crystal & symmetry & functional & result \\
\hline
La15Sc8O32 & Cm & ML-r2SCAN+U & predicted electronic band gap 0.3 eV \\
amorphous Ge20As18Se49Te13 & - & an ML model of a learned potential & mass density (ρ) 4.3 g/cm^3 \\